{"compound": "Mg2VN3", "space_group": "P21/c", "system": "neutral N vacancy, N-rich", "method": "ML-r2SCAN", "E_f [eV]": 2.25}
{"compound": "cubic In3NbS4", "space_group": "P-43m", "system": "neutral S monovacancy (VS), S-rich conditions", "method": "ML-r2SCAN", "E_f [eV]": 2.93}
{"compound": "NiTi3O6", "space_group": "P-31c", "system": "neutral Ti vacancy, Ti-rich", "method": "ML-r2SCAN", "E_f [eV]": 3.26}
{"compound": "monoclinic Cs3La2AuS4", "space_group": "P21/m", "system": "neutral S monovacancy (VS), S-rich conditions", "method": "ML-r2SCAN", "E_f [eV]": 4.93}
{"compound": "tetragonal Y15Sc5Co6Ni2Te8", "space_group": "P4/nmm", "system": "neutral Te monovacancy (VTe), Te-rich conditions", "method": "ML-r2SCAN+rVV10", "E_f [eV]": 4.28}
{"compound": "triclinic Rb3Li2Sb2As3S10", "space_group": "P-1", "system": "neutral As monovacancy (VAs), As-rich conditions", "method": "ML-r2SCAN+rVV10", "E_f [eV]": 1.66}
{"compound": "tetragonal Sr2IrBiN", "space_group": "P4/mmm", "system": "neutral Ir monovacancy (VIr), Ir-rich conditions", "method": "ML-r2SCAN", "E_f [eV]": 1.30}
{"compound": "cubic Lu2Pd3S6", "space_group": "Im-3m", "system": "neutral S monovacancy (VS), S-rich conditions", "method": "ML-r2SCAN", "E_f [eV]": 2.53}
{"compound": "monoclinic La3In2Ga4N9", "space_group": "C2/m", "system": "neutral N monovacancy (VN), N-rich conditions", "method": "ML-r2SCAN", "E_f [eV]": 1.56}
{"compound": "Ni8In3GaTaTe8", "space_group": "P63/mmc", "system": "neutral Ta vacancy, Ta-rich", "method": "ML-r2SCAN+rVV10", "E_f [eV]": 2.28}
{"compound": "trigonal indium(III) borate", "space_group": "P3121", "system": "neutral O monovacancy (VO), O-rich conditions", "method": "ML-HSE06", "E_f [eV]": 5.20}
{"compound": "Ba3RaSr4Sn2Te4", "space_group": "Fdd2", "system": "neutral Te vacancy, Te-rich", "method": "ML-r2SCAN+rVV10", "E_f [eV]": 4.59}